Q: What does ML-r2SCAN give for Nd3O3(AsO4) [C2/m]?
A: The electron effective mass for density of states calculations is 0.6 mₑ.

Q: What does ML-r2SCAN give for Hf₃Cu₂P₆SeO₂₄ [#146]?
A: The electron effective mass for density of states calculations is 9 mₑ.

Q: What does ML-r²SCAN+rVV10 give for C13H8O4B2 [P-1]?
A: The electron effective mass for density of states calculations is 5 mₑ.

Q: What does ML-r2SCAN give for Ta₆SrO₁₆ [#38]?
A: The electron effective mass for density of states calculations is 1.6 mₑ.

Task: estimate the ML-r2SCAN result for lanthanum vanadate [#5].
Answer: electron effective mass for density of states calculations 3 mₑ

Task: estimate the ML-r2SCAN result for SrLaF₆ [#2].
Answer: electron effective mass for density of states calculations 18 mₑ

Task: estimate the ML-r²SCAN+U result for BiSbSeO6 [P-31c].
Answer: electron effective mass for density of states calculations 0.7 mₑ

Q: What does ML-r²SCAN+U give for SrMn₃P₄O₁₄ [#14]?
A: The electron effective mass for density of states calculations is 0.5 mₑ.